1. PdSi3 on amorphous Al2O3: ML-r²SCAN (remark: a learned potential made the glass) unrelaxed work of separation 1.6 J/m²
2. a-ZrO2 with an InCa overlayer: ML-r²SCAN (remark: a learned potential made the glass) unrelaxed work of separation 2.6 J/m²
3. a-ZrO2 with a SbHf overlayer: ML-r²SCAN (remark: a learned potential made the glass) unrelaxed work of separation 1.9 J/m²
4. a-Al2O3 with a crystalline Mg3Pt overlayer, with 4.5 O/nm² at the interface: ML-r²SCAN (remark: a learned potential made the glass) unrelaxed work of separation 3.1 J/m²
5. a-ZrO2 with a Mn3In overlayer: ML-r²SCAN (remark: a learned potential made the glass) unrelaxed work of separation 0.8 J/m²
6. a-HfO2 with a crystalline Os3Ti overlayer, with 2 O/nm² at the interface: ML-r²SCAN (remark: a learned potential made the glass) unrelaxed work of separation 3.0 J/m²
7. a-Al2O3 with a Bi3Cu overlayer: ML-r²SCAN (remark: a learned potential made the glass) unrelaxed work of separation 0.2 J/m²
8. a-Al2O3 with a crystalline WRuC2 overlayer: ML-r²SCAN (remark: a learned potential made the glass) unrelaxed work of separation 1.0 J/m²